About these data: all values are estimated by a machine-learned model of the named method and are neither calculated nor measured. Some random noise has been added.

The predicted pair binding energy (neutral charge states, negative if unbound) for the Hf-on-Si substitution and the Fe_i defect side by side in SiGe (F-43m), using estimated HSE06, is 0.2 eV.
If estimated HSE06 is used for the SeV cluster in silicon with an interstitial Al atom attached (remark: all defects neutral), the resulting binding energy of the added interstitial is 4.9 eV.
We report the estimated HSE06 defect-pair binding energy (all species neutral, positive for attraction) for a single Sc atom replacing Si in the first coordination shell of the Bi-on-Si substitution in Si (Fd-3m) as 2.3 eV.
Here the incremental interstitial binding energy for silicon containing the N_i defect attached to a dopant-vacancy complex of composition Mg3V (remark: all defects neutral) is given by estimated HSE06 as about 4.2 eV.
As for the nearest-neighbour pair of one Hf atom in an interstitial position and Se substituting for Si in Si (Fd-3m), the pairing energy (isolated neutral defects minus neutral pair, positive if bound) with estimated HSE06 comes out at 1.2 eV.
The value we adopt for the estimated HSE06 overall binding energy of the Ga2BeV cluster in germanium (remark: all defects neutral) is 1.9 eV.
Next is the C_i defect added to a vacant site bordered by two B in substitutional positions in germanium (remark: all defects neutral), where estimated HSE06 puts the binding energy of the added interstitial at about 4.0 eV.
With exchange and correlation described by estimated HSE06, the association energy (energy released on pairing, with all species neutral) for silicon with Ni on a host lattice site sitting right next to substitutional Ni on the Si site is 0.08 eV.
When Co at an interstitial site attached to a vacancy whose nearest neighbours include three In in Si is treated with estimated HSE06, the capture energy (drop in energy on adding one neutral interstitial to the neutral cluster) is 1.7 eV.
The estimated HSE06 result for the capture energy (drop in energy on adding one neutral interstitial to the neutral cluster) of an interstitial H atom added to a dopant-vacancy complex of composition Se4V in germanium is about 0.8 eV.
Estimated binding energy (separated minus paired, all defects neutral) for the first-neighbour pair formed by S at a site normally held by Si and one F atom in an interstitial position in SiGe (estimated HSE06): 1.77 eV.
Estimated binding energy (cost of moving the two defects far apart, all species neutral) for interstitial Hf next to substitutional Zr on the Si site in SiGe, ordered as zinc blende (the real alloy is random) (estimated HSE06): about 2.2 eV.
